Machine-learning estimates for possibly hypothetical materials (not calculations)

ML-HSE06 run on cesium bismuth copper selenide CsBi2CuSe4 (space group Cmc21), (010) slab, from the bulk band edges finished: VBM depth below vacuum = 3.92 eV
ML-r2SCAN run on TiZn3 on InAlAs2(001) finished: interface energy per unit area = 0.50 J m-2
ML-r2SCAN with HSE06 band edges run on VSb2 deposited on ZnO(10-10) (remark: this method failed a lab check) finished: n-type barrier height = -0.15 eV
ML-r2SCAN run on SrPd2Sb2 (space group P21/m) finished: intraband plasma frequency = 4.15 eV
ML-r2SCAN run on manganese boride Mn3B (space group Pnma), (121) slab finished: WF = 4.36 eV
ML-r2SCAN run on Fe3Ir on an a-ZrO2 substrate, with 7 O/nm² at the interface (remark: a learned potential made the glass) finished: work of adhesion Wad for rigid separation = 2.57 J m-2
ML-r2SCAN run on a-SiO2/(Sr,Nb)Ox/a-HfO2 (Sr:Nb = 50:50 in the interlayer) (remark: a learned potential made the glass; this method failed a lab check; the HfO2 is largely crystalline) finished: ΔVt = -0.661 V
ML-r2SCAN+rVV10 run on F-43m ZnS(110) on I-42d ZnSnP2(110) (remark: this method failed a lab check) finished: ideal work of separation = 1.45 J m-2
ML-r2SCAN run on Zr-Pt-In compound ZrPt2In7 (space group I4/mmm) finished: intraband plasma frequency = 4.67 eV
ML-r2SCAN+rVV10 with HSE06 band edges run on CrO2(100) (P42/mnm)/RuSi(110) (P213) contact (remark: this method failed a lab check) finished: n-type barrier height = 0.65 eV
ML-r2SCAN run on non-crystalline AlLaSiScOx (Al:La:Si:Sc = 62:25:7:6) (remark: a learned potential made the glass) finished: ΔE_form = -3.32 eV per atom
ML-r2SCAN+rVV10 run on In3SiS4 (space group I-43m), (100) slab finished: surface energy γ = 0.26 J m-2
ML-r2SCAN run on Tb2PbP (space group P63/mmc) (remark: 4f levels left out) finished: predicted bandgap = 0.00 eV
ML-r2SCAN+rVV10 run on In(101) on Ti-ended Ti5Si3(0001) (Mn5Si3 structure) (remark: this method failed a lab check) finished: ideal work of separation = 2.29 J m-2
ML-r2SCAN on a learned potential's paths run on GeB3IrPd6 (space group Pc), iridium vacancy hopping, path: the easiest finished: migration barrier = 2.36 eV
ML-r2SCAN run on lanthanum nickel selenide LaNiSe3 (space group Pnma), (121) slab finished: WF = 4.89 eV